{"formula": "Ca10Cr3In3Ge9Pt12", "sg": "R3m", "xc": "ML-r²SCAN", "formation energy per atom [eV/atom]": -0.82}
{"formula": "indium selenide In3Se2", "sg": "P-3m1", "xc": "ML-r2SCAN+rVV10", "formation energy per atom [eV/atom]": -0.45}